Estimates from a network trained on simulations for possibly hypothetical materials (not first-principles results)

Q: What does ML-r2SCAN give for CGe₂Y₄ (space group C2/m)?
A: The electronic DOS at the Fermi energy is 0.326 per eV per atom.

Task: estimate the ML-r2SCAN result for Al₉Au₆Cu₄Ga₂Ti₉ (space group Pmmm).
Answer: electronic DOS at the Fermi energy 0.388 per eV per atom

Task: estimate the ML-r2SCAN result for F₆YZn (space group Fm-3m).
Answer: electronic DOS at the Fermi energy 0.552 per eV per atom

Task: estimate the ML-r2SCAN result for Mg2Cu2Si3SbRh6 (space group P-6).
Answer: electronic DOS at the Fermi energy 0.320 per eV per atom

Task: estimate the ML-r2SCAN result for Cu₂₄In₂Rh₈Zn₁₃Zr₅ (space group P3m1).
Answer: electronic DOS at the Fermi energy 0.430 per eV per atom

Q: What does ML-r2SCAN give for Au₆FeZn (space group I4/mmm)?
A: The electronic DOS at the Fermi energy is 0.356 per eV per atom.

Q: What does ML-r2SCAN give for AgBa₄N₂Ni₂Ta (space group Imm2)?
A: The electronic DOS at the Fermi energy is 0.463 per eV per atom.

Q: What does ML-r2SCAN give for MgPd₂Ti₂ (space group P4/mbm)?
A: The electronic DOS at the Fermi energy is 0.565 per eV per atom.

Q: What does ML-r2SCAN give for In₁₄Ir₄LaNi₇Si (space group P-4m2)?
A: The electronic DOS at the Fermi energy is 0.419 per eV per atom.

Task: estimate the ML-r2SCAN result for BaOPd₂ (space group R-3m).
Answer: electronic DOS at the Fermi energy 0.347 per eV per atom

Q: What does ML-r2SCAN give for CeAlGe (space group I41md)?
A: The electronic DOS at the Fermi energy is 0.275 per eV per atom.

Q: What does ML-r2SCAN+rVV10 give for AgBi₃Sn₂ (space group P-3m1)?
A: The electronic DOS at the Fermi energy is 0.460 per eV per atom.

Q: What does ML-r2SCAN give for In₃Sb₈Zr (space group P3m1)?
A: The electronic DOS at the Fermi energy is 0.313 per eV per atom.

Q: What does ML-r2SCAN give for Ba₃LaSi₄ (space group Pmm2)?
A: The electronic DOS at the Fermi energy is 0.410 per eV per atom.

Task: estimate the ML-r2SCAN result for YbAl6Ag3Au10 (space group I41/a).
Answer: electronic DOS at the Fermi energy 0.336 per eV per atom

Task: estimate the ML-r2SCAN result for Eu₅Sn₃ (space group I4/mcm).
Answer: electronic DOS at the Fermi energy 1.17 per eV per atom